ML estimates for known or invented materials (not first-principles results):

## Ca2Cu4Ge9Bi3Pt12 [P1, no. 1]
ML-r2SCAN meta-GGA results
reflectance (650 nm): 55.5 %

## HfTaAs2Rh2 [R-3m, no. 166]
ML-r2SCAN meta-GGA results
reflectance (650 nm): 49.0 %

## Mo2Sn2Ga9Sc3Hf [R3m, no. 160]
ML-r2SCAN meta-GGA results
reflectance (650 nm): 54.2 %

## PdZrHf4 [P4/mmm, no. 123]
ML-r2SCAN meta-GGA results
reflectance (650 nm): 60.3 %

## Li9Pt13 [P-3m1, no. 164]
ML-r2SCAN meta-GGA results
reflectance (650 nm): 68.8 %

## PdTcTiMg [F-43m, no. 216]
ML-r2SCAN meta-GGA results
reflectance (650 nm): 56.5 %

## RhLaN [P4/mmm, no. 123]
ML-r2SCAN meta-GGA results
reflectance (650 nm): 52.6 %

## Ba2RhPtGa [P4/nmm]
ML-r2SCAN meta-GGA results
reflectance (650 nm): 41.0 %

## AlIn15 [P-6m2, no. 187]
ML-r2SCAN meta-GGA results
reflectance (650 nm): 90.4 %

## Ba4LaC3N6 [Im-3m]
ML-r2SCAN meta-GGA results
reflectance (650 nm): 13.2 %

## PdMnCrGe [F-43m, no. 216]
ML-r2SCAN meta-GGA results
reflectance (650 nm): 45.0 %

## Pt2RuFe [Cmmm, no. 65]
ML-r2SCAN meta-GGA results
reflectance (650 nm): 71.4 %

## SnRh3Pr2Ge4 [P-4m2, no. 115]
ML-r2SCAN meta-GGA results
reflectance (650 nm): 49.5 %

## PtY3 [P4/mmm, no. 123]
ML-r2SCAN meta-GGA results
reflectance (650 nm): 54.8 %

## Al4PtCa2Ge2 [I4/mmm, no. 139]
ML-r2SCAN meta-GGA results
reflectance (650 nm): 44.5 %

## NiMnPo2 [P-3m1, no. 164]
ML-r2SCAN meta-GGA results
reflectance (650 nm): 55.8 %

## RuZn17NbSc6 [R3m, no. 160]
ML-r2SCAN meta-GGA results
reflectance (650 nm): 56.8 %

## AlMg4Ba5 [P4/mmm, no. 123]
ML-r2SCAN meta-GGA results
reflectance (650 nm): 50.4 %

## Zn15Ni2La2 [R-3m, no. 166]
ML-r2SCAN meta-GGA results
reflectance (650 nm): 63.3 %

## Be11Al2Zn2Fe3Co6 [P-4m2]
ML-r2SCAN meta-GGA results
reflectance (650 nm): 54.9 %

## Ni2Fe6Mn8TiTa3 [P4_2/n, no. 86]
ML-r2SCAN meta-GGA results
reflectance (650 nm): 58.7 %

## CaPo [Pm-3m]
ML-r2SCAN+rVV10 results
reflectance (650 nm): 25.1 %

## molybdenum tetraphosphide [C2/c, no. 15]
ML-r2SCAN meta-GGA results
reflectance (650 nm): 44.8 %

## Mg2Ho5Sb [I4/mcm, no. 140]
ML-r2SCAN meta-GGA results
reflectance (650 nm): 55.3 %